A: Ag2HgSnTe3.8S0.2 has an ML-estimated band gap energy of 0.50 eV.
A: Ag2S0.98Se0.02 has an ML-estimated band gap energy of 1.2 eV.